Estimates for ideal, clean interfaces

When orthorhombic CaSO<sub>4</sub>(010) on tetragonal K<sub>2</sub>PdCl<sub>4</sub>(001) is calculated with ML-r2SCAN+rVV10, the work of separation is 0.28 J/m².

We ran ML-r2SCAN+rVV10 on hexagonal Ru<sub>2</sub>B<sub>3</sub>(10-11) on trigonal Ta<sub>2</sub>C(10-10) and found that its work of separation is 6.09 J/m².

When trigonal TiTe<sub>2</sub>(0001) on antifluorite Ir<sub>2</sub>P(110) is calculated with ML-r2SCAN+rVV10, the work of separation is 1.13 J/m².

When cubic AlP(110) on rhombohedral LaAlO<sub>3</sub>(10-14) is calculated with ML-r2SCAN+rVV10, the work of separation is 2.38 J/m².